Estimates, from a fitted model

# ML-estimated bandgap [eV]; ML-estimated highest optical mode frequency [cm-1]; ML-estimated volume per atom V₀ [Å³/atom]; ML-estimated Debye temperature Θ_D [K]; ML-estimated heat of formation [eV/atom]
HoFe0.32Cr0.68O3 | 2.08, 698, 11.1, 490, -3.1
CuRb2I2Br2 (Cmce, No. 64) | 1.55, 207, 37, 120, -1.3
Sn0.03Pb0.97S | 0.40, 74.8, 26, 190, -0.50
GaNaS2 | 3.55, 386, 22, 270, -1.2
AlCd4As1.58I4.42 | 2.28, 354, 33, 140, -0.58
KF0.95H0.05 | 10.24, 294, 18.9, 330, -2.9
Ba2ScAlTe5 | 1.33, 345, 34, 180, -1.5
Al2SiTe3 | 1.87, 467, 30, 200, -0.49
Bi2Te1.27S1.73 | 0.28, 218, 29, 180, -0.25
BiOCl0.85F0.15 | 3.35, 527, 18.0, 210, -1.4
Ce3W(BrO2)3 | 2.58, 716, 17.4, 290, -3.0
Li2HN | 3.47, 2469, 8.9, 640, -0.56
Hg3PBrO4 | 2.99, 958, 17.0, 180, -1.3
Cs2NaInCl5.62I0.38 | 4.11, 300, 30, 180, -1.9
Mo0.99Rh0.01Se2 | 1.42, 352, 20, 250, -0.79
BiOBr0.97Cl0.03 | 2.77, 486, 21, 170, -1.2
Bi5InBa2H2Se12 | 0.92, 692, 27, 170, -0.67
NaSc(SO3)2 | 5.65, 1103, 13.8, 390, -2.2
Cu3Si2O7 | 2.77, 988, 10.7, 500, -2.0
Gd2FeTmO6 | 2.49, 669, 12.7, 420, -3.3
HgAg4Ge2S6.93Se0.07 | 1.76, 420, 22, 200, -0.30
HfMgN2 | 2.58, 613, 11.1, 570, -1.7
InLa3S5Br2 | 2.75, 340, 26, 240, -2.0
Cs2LiTaO4 (P-1) | 5.02, 867, 19.4, 200, -2.6
Sr2CaP2 (P-3m1, No. 164) | 2.02, 244, 29, 280, -1.3
Zr3Eu3Rb6As4S18 | 1.71, 401, 27, 220, -1.5
Ba3Si2Ru3O13 | 0.99, 970, 14.2, 360, -2.4
YYbHCl3O13 | 3.99, 1902, 13.4, 300, -1.2
Gd0.84La1.16VNiO6 | 1.07, 710, 11.9, 410, -3.0
Ag2NiGa0.92Cr0.08F7 | 3.99, 601, 12.9, 290, -2.1
Al8P2O17 | 8.22, 1130, 10.5, 800, -3.3
Na2CrI6O18 | 2.70, 867, 14.8, 250, -0.73